Estimates, from a fitted model

compound | ML-estimated formation enthalpy [eV/atom]
CsBrCl$_{2}$ -1.27
Tb$_{6}$Se$_{3}$Pt$_{2}$O$_{10}$ -2.79
BPd -0.20
Ag$_{2}$Zr$_{2}$Se$_{5}$ -1.06
MnIn$_{2}$C$_{2}$O$_{8}$ -1.78
EuBr$_{3}$ -2.03
SrAs$_{6}$ -0.34
Ce$_{2}$Br$_{5}$ -2.24
Pd$_{13}$Si$_{4}$ -0.61
FeTeO$_{4}$ -1.39
Tm$_{4}$Ti$_{5}$CO$_{18}$ -3.39
Sr$_{3}$H$_{2}$CN$_{4}$ -0.87
OCSN 0.08
Ba15Zn2Cr3SnO28 -2.71
RbIBr2O2 (space group Pca21) -0.92
Zr$_{4}$YNi -0.24